All values below are estimates from a machine-learned model of what the named method would give, not calculations or measurements. Some random noise has been added.

The relaxed work of separation (cost per unit area of detaching the film, with the impurity on the more favourable face) obtained with ML-r2SCAN+rVV10 for CoAl(110)/MoB2(01-12) (rhombohedral MoB2 structure) with 1.1e15 Al atoms per square centimetre between film and substrate (remark: this method has passed no lab check, and failed one on pairs that react) is 3.7 J/m².
In this work, the pair binding energy for the 1NN complex of Se at a site normally held by Ge with S at an interstitial site in SiGe, ordered as zinc blende (the real alloy is random) (remark: all defects neutral) at the ML-HSE06 level is about 2.0 eV.
Note on crystalline InGaZnO4, with Ga and Zn ordered in rows containing a single Mn atom replacing Zn and interstitial Cr as nearest neighbours: neutral binding energy (referenced to the two isolated neutral defects, positive if pairing is favoured) with ML-HSE06 is about 2.3 eV.
Evaluating the relaxed separation work for the Ca(001)/Hf-ended HfB2(0001) (aluminium diboride structure) junction incorporating S at a dose of 8.6e14 cm^-2 (remark: not checked against measurements) with ML-r2SCAN gives 1.7 J/m2.
Q: What is the ML-r2SCAN segregation energy per atom (most stable interface position minus a position inside the semiconductor) for interstitial Mo placed at the YZn-on-Si(110) interface (remark: an idealized interface)? A: -2.7 eV.
Result for a vacancy decorated with two Bi on adjacent substitutional sites in Ge (Fd-3m) with an interstitial O atom attached, ML-HSE06 level, capture energy (drop in energy on adding one neutral interstitial to the neutral cluster): 1.36 eV.
With exchange and correlation described by ML-r2SCAN, the segregation energy for one Ta atom in an interstitial position at the interface of Si(110) with an overlayer of Pt (fcc) (remark: an idealized interface) is -2.3 eV.
For the vanadium interstitial at the interface of amorphous SiO2 on Ge(001) (remark: an idealized interface; a learned potential made the glass), we find the ML-r2SCAN segregation energy (best interface site versus semiconductor bulk, negative values favour pile-up) to be about -2.8 eV.
The ML-HSE06 binding energy (drop in energy from two distant neutral defects to one neutral pair) for a defect pair in Al2O3 (R-3c) with a single Zn interstitial next to an interstitial Li atom is -0.1 eV.
With the ML-HSE06 functional, the neutral-pair binding energy for the first-neighbour pair formed by a single Pd atom replacing Ge and one Au atom in place of a host Si atom in SiGe (F-43m) works out to 0.6 eV.
Within ML-r2SCAN, the interface segregation energy for Sb occupying one Ge site at the Sn/Ge(001) interface (remark: an idealized interface) comes to -1.1 eV.
Our ML-HSE06 estimate of the pair binding strength (energy by which the neutral pair lies below its separate neutral constituents) for the first-neighbour pair formed by one Se atom in place of a host Ge atom and a single Ag interstitial in SiGe, ordered as zinc blende (the real alloy is random) is 0.89 eV.
ML-r2SCAN predicts the relaxed separation work for the interface between W(110) and MoSi2(101) (molybdenum disilicide structure) containing 8.0e14 Al atoms per square centimetre (remark: not checked against measurements) to be 2.8 J/m2.
Checked the ML-r2SCAN relaxed adhesion energy (work per area to split the interface, minimized over which surface keeps the impurity) for K(110) on B-ended CuAl2-type Ta2B(001) with B impurities at 6.7e14 cm⁻² trapped beneath the film (remark: not checked against measurements) and got 1.5 J/m2.
Method: ML-r2SCAN; property: segregation energy per atom (most stable interface position minus a position inside the semiconductor); structure: the VGe2/SiGe(001) heterointerface hosting Sb on the Si sublattice (remark: an idealized interface); value: about -0.9 eV.
Property: binding energy (neutral pair relative to its separate neutral parts, positive if bound); system: a single H atom replacing Ge next to an extra Cl atom between lattice sites in Ge; ML-HSE06 value: 1.9 eV.
